Properties predicted by machine learning for possibly hypothetical materials (not simulated directly).

With ML-r2SCAN meta-GGA, we obtain for Ba3Hf3MoN8 [R-3m, No. 166] a shear modulus of 84 GPa.